Machine-learning estimates, not calculations

hexagonal GaN(101̄0) deposited on ZnGa₂S₄(100) by ML-estimated r2SCAN+rVV10 -> work of separation W_sep 0.4 J/m²